Neural-network predictions for materials that may not exist (not first-principles results)

With ML-r2SCAN+rVV10, we obtain for Os(0001) on BaWO4(101) (scheelite structure) (remark: this method failed a lab check) a reversible work per unit area to separate the interface into two free surfaces of 0.58 J/m².
Calculations on vacancy-mediated O self-diffusion in Ba3O7Ru2 (space group Ccce) (path: the easiest) with ML-r2SCAN on a learned potential's paths yield a migration barrier Em of 1.64 eV.
Calculations on the rhombohedral KErS2(10-14)/rhombohedral KLuS2(10-14) heterojunction with ML-r2SCAN+rVV10 with HSE06 band edges (remark: 4f levels left out) yield a VBO (KErS2 relative to KLuS2) of -0.10 eV.
Calculations on Ga3Pt3Sn2 (space group Pmmm) with ML-DFT-r2SCAN yield an E_form of -0.42 eV/atom.
With ML-r2SCAN+U, we obtain for B4BrCeH2O8 (space group P-1) (remark: without LO-TO splitting) a highest Γ-point phonon frequency of 3749 cm⁻¹.
Calculations on PdPtS2Se2 (space group I-4) with ML-r2SCAN+rVV10 yield a bulk elastic modulus of 52 GPa.
With ML-r2SCAN+rVV10, we obtain for BiF2LiO4(100) (space group C2/m) a surface energy per unit area of 0.19 J/m².
Calculations on O20P12Ru (space group I23) with ML-r2SCAN, averaged at 300 K, over all directions yield a mean hole effective mass mh* of 7.3 m0.